Neural-network predictions for real and hypothetical materials:

Crystal, Symmetry, System, Functional, Remark, Defect formation energy with EF halfway between the VBM and CBM [eV]
Ag2CdSnS4, I-42m, "In on Cd's site, in the growth that favours it most", ML-r2SCAN+rVV10 with HSE06 band edges, further charges may be stable, 0.25
BeCN2, I-4m2, "interstitial Zn, in the growth that favours it most", ML-r2SCAN with HSE06 band edges, further charges may be stable, 4.19
CaGa2S4, Fddd, "Cl on S's site, in the growth that favours it most", ML-r2SCAN with HSE06 band edges, further charges may be stable, 1.04
Al4Sb3As, P-43m, "C on As's site, in the growth that favours it most", ML-r2SCAN+rVV10 with HSE06 band edges, further charges may be stable, 1.34